These calculated values have been blurred a little, so none is exact.

Approximate HSE06 hybrid DFT puts the partition energy (inside Al0.25Ga0.75N less inside GaN) for B incorporated on Al or Ga sites at the Al₀.₂₅Ga₀.₇₅N/GaN(0001) heterojunction interface (sheet concentration of 2.85×10¹⁴ atoms/cm²) at about -0.10 eV.
In approximate r2SCAN meta-GGA, the solute-vacancy binding energy (positive if they attract) associated with Ti-vacancy-assisted migration of Ti-site Au in hcp titanium is 0.2 eV.
Approximate r2SCAN meta-GGA binding energy (positive if they attract) (N_S(0) + Ti_Mo(-1) → N_S–Ti_Mo(-1)) for a complex of Mo-site Ti and S-site N in 2H-molybdenum disulphide: 0.28 eV.
When the Pt (111)/1L SnSe₂ contact is treated with approximate r2SCAN+rVV10, the unrelaxed work of separation is 1.93 J/m².
Within the approximate PBE0 approximation, the transition level above valence band (0/-1) for a nitrogen–boron divacancy in h-boron nitride takes the value 2.2 eV.
Based on approximate HSE06 hybrid DFT, the metastable transition level below conduction band (+2/+1) for a complex of Y-site Zr and Y-site Zr in cubic yttria is estimated at about 0.01 eV.
According to approximate HSE06 hybrid DFT, the binding energy (positive if they attract) (Al_Ti(+1) + Ga_Ti(0) → Al_Ti–Ga_Ti(+1)) for a complex of Ti-site Ga and Ti-site Al in rutile titanium dioxide (P4₂/mnm, #136) (remark: sensitive to the host's soft mode; the host may rearrange around Al_Ti–Ga_Ti(+1)) equals about 0.60 eV.
When Si in place of Ga at the interface of InAs on GaSb(001) (1.33×10¹⁴ per cm²) is treated with approximate r2SCAN meta-GGA, the energy relative to the main interface site (in place of Ga, in the second atomic layer of GaSb) is about 0.0 eV.
For reference, the approximate r2SCAN+rVV10 with HSE06 band edges electron barrier from the lower sheet into the upper for monolayer BiTeCl stacked on monolayer phosphorene (remark: unreliable, as it has next to no gap) is about -1.74 eV.
Density functional theory with approximate r2SCAN+rVV10 puts the work of separation for a HfH₂ (101) [I4/mmm]/Zn (0001) [P6₃/mmc] junction at about 1.2 J/m².
Applied to a complex of O-site N and O-site F in rutile germania (P4₂/mnm, #136), approximate r2SCAN meta-GGA gives the lowest energy found relative to the nearest pair (charge 0, 4.3 Å apart) as 0.71 eV.
According to approximate r2SCAN (VASP, unrelaxed), the segregation energy from the bulk for substitutional Sb on Si site 1 (1 Ge and 3 Si neighbors) in layer 4 of the a-Ti₀.₃₃(Si,Ge)0.67/Si₀.₅Ge₀.₅ interface (sample 4) equals about -0.29 eV.
The approximate HSE06 hybrid DFT functional places the binding energy (positive if they attract) (Ca_Ga(-1) + Ti_Ga(+1) → Ca_Ga–Ti_Ga(0)) for a complex of Ga-site Ti and Ga-site Ca in monoclinic gallium(III) oxide at about 1.10 eV.
